Learned estimates of DFT results for real and hypothetical materials

## interface of InP with In0.1875Al0.0625Ga0.75As, strained to In0.5Al0.5As (001)
ML-HSE06+SOC results
remark: this method failed a lab check
hole barrier from the first layer into the second: -0.50 eV